Surrogate-model predictions for known or invented materials (not simulated directly)

According to ML-r2SCAN+rVV10, Gd2BiO2(103) [I4/mmm] on SrPd5(10-10) [P6/mmm] (remark: this method failed a lab check) has a work of separation of 2.12 J/m².
At the ML-HSE06 level, Rb2ZrCl2F4 in C2/m shows an estimated band gap of 6.63 eV.
At the ML-PBEsol level, the (100) surface of MgPd in Pm-3m shows a surface energy of 1.63 J/m2.
At the ML-r2SCAN+U level, Ra2CoReO6 in I4/m shows a plasma frequency of 1.11 eV.